Estimates, from a fitted model

Columns: ML-estimated bulk modulus [GPa]; ML-estimated volume per atom [Å^3]; ML-estimated formation enthalpy [eV per atom]; ML-estimated Debye temperature θ_D [K]; ML-estimated thermal conductivity λ [W m⁻¹ K⁻¹]
Al2Gd2I6O8Sr5: 44.6, 23.4, -2.87, 229, 1.27
Ba(GaF4)2: 47.7, 13.05, -3.30, 325, 1.79
Nd2O5: 133, 13.62, -2.79, 380, 2.37
Pb0.6Sn0.4S: 42.3, 25.4, -0.52, 202, 0.54
CGaV2: 191, 11.96, -0.49, 592, 31.2
Be2FeH6: 82, 5.96, -0.11, 770, 6.4
B6C3Y2Zr: 164, 10.49, -0.65, 721, 28.1
Ba4Ni3P3HF4: 69, 18.64, -2.09, 287, 5.5
Pr0.8La0.2P (Fm-3m): 84, 25.8, -1.69, 312, 2.08
F24Fe2Mg3Ti3: 57, 13.27, -3.39, 452, 2.89
As3ErFe2Sr: 67, 20.2, -0.84, 259, 1.96
Bi2Br11Rb3Sr: 13.8, 36.6, -1.47, 126, 0.276
La5O17V5: 151, 12.15, -3.23, 462, 2.01
Ho2S7Sn2 (No. 227): 75, 21.9, -1.36, 299, 0.94
ClLiO3 (No. 173): 27.0, 12.78, -0.78, 349, 1.70
Se0.85S0.15: 14.1, 27.1, 0.01, 152, 1.15